Estimates, from a fitted model

For each compound: ML-estimated second-order elastic constant C11 [GPa]; ML-estimated shear modulus [GPa]; ML-estimated Debye temperature [K]; ML-estimated melting point [K]; ML-estimated coefficient of thermal conductivity [W/(cm K)]
Al₁.₉₉Zn₀.₆₈₀₈Fe₀.₁₈Mg₀.₀₈Cu₀.₀₅₉₂O₄ | 292, 100, 748, 1989, 0.077
Ba7In13 | 63, 22, 189, 1172, 0.0362
SrAu₁.₂Ge₂.₈ | 105, 24, 227, 1080, 0.191
CoHg | 151, 35, 199, 1041, 0.199
Al₀.₈Co₆.₃₂W₀.₈₆₂₄Tc₀.₀₁₇₆ | 280, 100, 457, 1547, 0.204
LiTbO₂ | 182, 54, 426, 2077, 0.0378
Ni₂Sn | 218, 50, 309, 1326, 0.297
Mg₀.₉₉Mn₀.₀₁O₂H₂ | 159, 37, 576, 1013, 0.157
cubic CoCl [No. 216] | 58, 14, 214, 874, 0.0489
Na₅Yb₂Cr₆P₉O₂₈ | 146, 40, 469, 1456, 0.0352
Ni₀.₈₅Mg₀.₁₅RuF₆ | 62, 26, 325, 888, 0.0276
ZrMnSn₄ | 144, 49, 279, 1149, 0.095
Cl₂CsTl | 32.9, 6.8, 123, 730, 0.00408
SeF₆ | 8.9, 4.3, 152, 154, 0.0147
Sn₃P₄ | 90, 31, 287, 885, 0.051
Nb₀.₈₄Mo₀.₁₆ | 264, 42, 288, 2434, 0.475